Calculated results with some random noise added

Q: What does approximate HSE06 give for F on O's site next to N on O's site in monoclinic HfO2 [P21/c] (remark: at or just beyond a band edge in HSE06)?
A: The -1/-2 thermodynamic level (from VBM) is 5.94 eV.